At the ML-DFT (r2SCAN) level, AuHf2Zn [P4mm, #99] shows a shear elastic modulus of 55 GPa.